Rough figures, taken from calculations and perturbed at random

We ran approximate HSE06 on a Ba_Hf-C_O pair in monoclinic HfO2 (remark: the host may rearrange around Ba_Hf–C_O(+4); Ba_Hf–C_O(+4) may not be converged; the host may rearrange around C_O(+6); C_O(+6) may not be converged) and found that its binding energy of the complex for (Ba_Hf-C_O)⁴⁺ formed from Ba_Hf²⁻ + C_O⁶⁺ (energy released on pairing) is 4.38 eV.

When Sn on Ga's site next to a vacancy of N in wurtzite GaN [P63mc] is calculated with approximate HSE06, the trap level Et − Ev (0/+) is 3.07 eV.